These calculated values have been blurred a little, so none is exact.

We report the approximate DFT (r2SCAN) binding energy (B_Al⁺ + Be_Al⁰ → (B_Al–Be_Al)⁺, positive if bound) for a Be substitutional on Al paired with a B substitutional on Al in AlN (aluminium nitride) (remark: the host may rearrange around B_Al–Be_Al(+1)) as 0.19 eV.
Approximate hybrid DFT (HSE06) predicts the metastable acceptor ionization energy (0/-) for a Si vacancy paired with a P substitutional on Si in zircon-type ZrSiO4 (remark: P_Si–v_Si can rearrange into a lower defect) to be 2.86 eV.
Evaluating the Em (3D) for V_Te-mediated Cl_Te diffusion in CdTe (cadmium(II) telluride) (charge state +1) (remark: The lowest form's or the saddle's largest moves, in the smaller cell and then in HSE06, add up to over 0.8 Å, so HSE06's value is less sure) with approximate hybrid DFT (HSE06) gives 1.92 eV.
Property: E(5+/3+) - E_VBM; system: F on O's site next to S on O's site in monoclinic HfO2 (P21/c) (remark: F_O–S_O(+5) may not be converged; a level of F_O–S_O may be missing); approximate PBE0 value: about 1.7 eV.
Evaluating the E(3+/2+) - E_VBM for antisite As on the Ga sublattice paired with antisite As on the Ga sublattice in GaAs (gallium monoarsenide) with approximate DFT (r2SCAN) gives -0.35 eV.
Approximate DFT (r2SCAN) | Fe hopping between interstitial positions in AlAs (aluminium arsenide) (charge state 0, unpaired electrons: 2) | Em (3D) | 0.33 eV
The approximate HSE06 + SOC prediction for the VBO (Al0.625Ga0.375N − In0.0625Al0.9375N) of the Al0.625Ga0.375N/In0.0625Al0.9375N heterojunction on In0.0625Al0.9375N(0001) (remark: this method failed a lab check: barrier for holes) is about 0.1 eV.
We report the approximate DFT (r2SCAN) energy of the highest-lying transition state in which the impurity atom moves for V_Nb-mediated Pd_Nb diffusion in Nb (columbium) as 1.31 eV.
For a film of Sc2S3 (001) on InGaAs2 (100) [zincblende (110)], the VBO (Sc2S3 − InGaAs2) expected from approximate r2SCAN+rVV10 with HSE06 band edges is about -1.10 eV.
Approximate hybrid DFT (HSE06) predicts the metastable E_CBM - E(-/2-) for a Sc substitutional on Hf paired with an Al substitutional on Hf in monoclinic hafnium(IV) oxide (P21/c) to be 4.12 eV.
At the approximate r2SCAN+rVV10 with HSE06 band edges level, the CBO (BiTeCl − WSe2) for a BiTeCl/WSe2 van der Waals heterostructure (remark: unreliable, as it has next to no gap) is -2.24 eV.
Going by approximate hybrid DFT (HSE06), the binding energy (neutral pair from neutral constituents, positive if bound) for a substitutional B dopant paired with a substitutional B dopant in C (carbon) (Fd-3m) should be about 1.34 eV.
Our approximate DFT (r2SCAN) estimate of the energy of the highest-lying transition state in which the impurity atom moves for V_Cd-mediated Mg_Cd diffusion in CdTe (cadmium(II) telluride) (charge state -2) is 0.9 eV.
Estimated binding energy (N_O⁰ + Si_Sc⁺ → (N_O–Si_Sc)⁺, positive if bound) for a Si substitutional on Sc paired with a N substitutional on O in bixbyite scandium sesquioxide (approximate PBE0): 1.1 eV.
In approximate hybrid DFT (HSE06), the binding energy (neutral pair from neutral constituents, positive if bound) associated with Al on Si's site next to B on Si's site in β-Si3N4 (P63/m) is about 0.6 eV.
Question: For the Zn impurity in W at T = 750 K, what is the segregation energy at the most favorable site in approximate DFT (r2SCAN)? Answer: about -0.85 eV.
